Formula	Symmetry	Case	Functional	Remark	Result
melt-quenched amorphous LaSiO$_{x}$N$_{y}$ (La:Si = 51:49, O:N = 70:30)	-	-	an ML model of a learned potential	-	density 4.89 g/cm3
Ba1 Mn1 O6 Te1	P312	-	ML-r2SCAN+U	-	bulk modulus K 107 GPa
As1 Ir8 Li6 Sc3	Pmmm	-	ML-DFT (r2SCAN)	-	electron-phonon resistivity at 300 K 11.5 uOhm cm
fcc Ga	-	dilute S impurity	ML-DFT (r2SCAN)	-	dissolution energy from the elemental solute 0.56 eV
As3 Na1 Si3	Cmc2$_{1}$	(010) surface plane	ML-r2SCAN+rVV10	-	surface energy 0.33 J/m²
melt-quenched amorphous Y$_{0.95}$Ba$_{0.05}$O$_{1.475}$	-	-	ML-r2SCAN+rVV10	a learned potential made the glass	density 5.08 g/cm3
HfVZn2	P3m1	(10-12) surface	ML-DFT (r2SCAN)	-	WF 4.02 eV
melt-quenched amorphous Ge$_{0.39}$Te$_{0.38}$Se$_{0.23}$	-	-	ML-DFT (r2SCAN)	a learned potential made the glass	static k value 20.5
β-gallia-structured Ga$_{2}$O$_{3}$(100)/V(110) interface	-	-	ML-r2SCAN+rVV10 with HSE06 band edges	-	electron barrier height 0.11 eV
Ni(001) on ZnTiO3(0001) (ilmenite structure)	-	-	ML-r2SCAN+rVV10 with HSE06 band edges	-	electron barrier height 1.80 eV
Ca3GeSe4	I4/mmm	(100) surface	ML-r2SCAN+rVV10	-	IP 4.38 eV
Ca3Co8B6	Fmmm	(102) surface	ML-DFT (r2SCAN)	-	DFT-r2SCAN CO adsorption energy -2.74 eV
Fe(100)/single-layer ZrS$_{3}$ junction	-	-	ML-r2SCAN+rVV10	-	work of adhesion W$_{adh}$ for rigid separation 4.32 J/m²
melt-quenched amorphous Ca$_{0.88}$Ti$_{0.07}$Zr$_{0.05}$O$_{1.12}$	-	-	ML-DFT (r2SCAN)	a learned potential made the glass	static k value 14.6
K1 Nb1 O5 Si1	P2$_{1}$/c	-	ML-r2SCAN+U	-	conduction-band effective mass 1.81 m_0
Cu2 O4 Rb2 U1	Pbcn	-	ML-DFT (r2SCAN)	-	effective hole mass 7.7 m_0